| Formula | Method | Remark | Young's modulus [GPa] |
|---|---|---|---|
| amorphous Zn86W9Ge5 oxide | ML-r2SCAN+rVV10 | a learned potential made the glass | 84 |